{"formula": "Zn8In3Sn2", "sg": "Cmmm", "xc": "ML-r2SCAN", "reflectance (λ = 650 nm) [%]": 83.1}
{"formula": "Nb4W3Cr", "sg": "Pmmm", "xc": "ML-r2SCAN", "reflectance (λ = 650 nm) [%]": 59.5}
{"formula": "La2CuAs3", "sg": "Pmm2", "xc": "ML-r2SCAN", "reflectance (λ = 650 nm) [%]": 45.4}
{"formula": "HfPdCu", "sg": "Pnma", "xc": "ML-r2SCAN", "reflectance (λ = 650 nm) [%]": 46.0}
{"formula": "Sr4Ca7La4MgPt4", "sg": "P-4m2", "xc": "ML-r2SCAN", "reflectance (λ = 650 nm) [%]": 63.7}
{"formula": "Pt2PdGa4", "sg": "R-3m", "xc": "ML-r2SCAN", "reflectance (λ = 650 nm) [%]": 67.2}
{"formula": "Na2Ba2In", "sg": "I4/mmm", "xc": "ML-r2SCAN", "reflectance (λ = 650 nm) [%]": 66.0}
{"formula": "CoRhZnGa", "sg": "F-43m", "xc": "ML-r2SCAN", "reflectance (λ = 650 nm) [%]": 60.7}
{"formula": "SrCa7Cu16Ni4Ge12", "sg": "Cmmm", "xc": "ML-r2SCAN", "reflectance (λ = 650 nm) [%]": 57.8}
{"formula": "MgZnGaAl", "sg": "Pmmm", "xc": "ML-r2SCAN", "reflectance (λ = 650 nm) [%]": 78.6}
{"formula": "NiPt6Ge", "sg": "Fmmm", "xc": "ML-r2SCAN", "reflectance (λ = 650 nm) [%]": 68.0}
{"formula": "ScPt2Zn2", "sg": "P21/m", "xc": "ML-r2SCAN", "reflectance (λ = 650 nm) [%]": 55.6}
{"formula": "Y10Sc8PoGeS16", "sg": "Pmmn", "xc": "ML-r2SCAN", "reflectance (λ = 650 nm) [%]": 41.8}
{"formula": "Sr8Ti9In4Ga16Pd3", "sg": "P-4m2", "xc": "ML-r2SCAN", "reflectance (λ = 650 nm) [%]": 54.0}
{"formula": "Sc2In2GeC2", "sg": "I4mm", "xc": "ML-r2SCAN", "reflectance (λ = 650 nm) [%]": 53.5}
{"formula": "LiMg2Zr6Al6Ge", "sg": "Cmmm", "xc": "ML-r2SCAN", "reflectance (λ = 650 nm) [%]": 54.4}